Estimated by a model fitted to DFT

## ZnO (zinc monoxide), O–Li defect pair (O_Zn–Li_Zn)
surrogate DFT-HSE06 results
remark: shallow levels aren't counted
charge-state transition level (0/-) under the CBM: 0.78 eV